Estimated by a model fitted to DFT

crystal	theory	remark	work of separation [J/m²]
InTe (110)/Hf$_{5}$Te$_{4}$ (100) interface	surrogate r²SCAN+rVV10	-	0.83
Pm-3m LaMg(100) on P6/mmm YbSi2(11-21)	surrogate r²SCAN+rVV10	-	2.51
interface between Rh (001) and MgO (110) (rock salt structure)	surrogate r²SCAN+rVV10	this method failed a lab check: a work of adhesion's change between two substrates	2.12
CuInSe$_{2}$ (110)/NaHoS$_{2}$ (10$\bar{1}$4) interface	surrogate r²SCAN+rVV10	-	0.54
NbAu$_{2}$ (11$\bar{2}$0)/Si$_{3}$Ge (110) [diamond structure (100)] interface	surrogate r²SCAN+rVV10	this method failed a lab check: work of separation	2.89
P4/nmm TaMoN(001) on P63/mmc Sr(10-10)	surrogate r²SCAN+rVV10	-	1.16
interface between Fe (110) and Al$_{2}$O$_{3}$ (0001) (corundum structure)	surrogate r²SCAN+rVV10	this method failed a lab check: a work of adhesion's change between two substrates	1.65
interface between Fe (110) and V$_{2}$O$_{5}$ (001) (shcherbinaite structure)	surrogate r²SCAN+rVV10	this method failed a lab check: a work of adhesion's change between two substrates	1.58
Pm-3n V3Si(100) on P6/mmm VB2(10-12)	surrogate r²SCAN+rVV10	-	4.53
P63/mcm Y5Ge3(0001) on Pnnm PtGe2(110)	surrogate r²SCAN+rVV10	-	2.7
W$_{2}$C (111)/GdTaO$_{4}$ (11$\bar{1}$) interface	surrogate r²SCAN+rVV10	this method failed a lab check: work of separation	2.33
V$_{3}$B$_{2}$ (110)/BaSnO$_{3}$ (110) interface	surrogate r²SCAN+rVV10	this method failed a lab check: work of separation	3.96
NbSi$_{2}$ (0001)/DyH$_{2}$ (111) interface	surrogate r²SCAN+rVV10	-	2.37
BaSnO$_{3}$ (110)/Ba$_{2}$CaWO$_{6}$ (110) interface	surrogate r²SCAN+rVV10	-	1.08
Ca (100)/t-HfO$_{2}$ (001) interface	surrogate r²SCAN+rVV10	this method failed a lab check: work of separation	1.36
Hf$_{2}$S (0001)/Cs (111) interface	surrogate r²SCAN+rVV10	-	1.34
interface between Tl (0001) and LaGaO$_{3}$ (010) (orthorhombic perovskite structure)	surrogate r²SCAN+rVV10	this method failed a lab check: a work of adhesion's change between two substrates	1.33
Bi(0001) on TiSi-ended Ti5Si3(10−11) (Mn5Si3 structure)	surrogate r²SCAN+rVV10	this method has passed no lab check, and failed one on pairs that react	1.31
PrPt$_{2}$ (100)/RbBr (100) interface	surrogate r²SCAN+rVV10	this method failed a lab check: work of separation	0.54
interface between Re (0001) and TeO$_{2}$ (101) (paratellurite structure)	surrogate r²SCAN+rVV10	this method failed a lab check: a work of adhesion's change between two substrates	1.59
TmMg (100)/Ta$_{2}$B (101) interface	surrogate r²SCAN+rVV10	-	3.45
Ta$_{2}$Ni (110)/TiS$_{3}$ (001) interface	surrogate r²SCAN+rVV10	this method failed a lab check: work of separation	3.66
interface between In (101) and Ni$_{2}$B (101) (CuAl2 structure)	surrogate r²SCAN+rVV10	this method has passed no lab check, and failed one on pairs that react	2.67
Fd-3m ZrMo2(111) on Pm-3m NbRh3(111)	surrogate r²SCAN+rVV10	-	5.48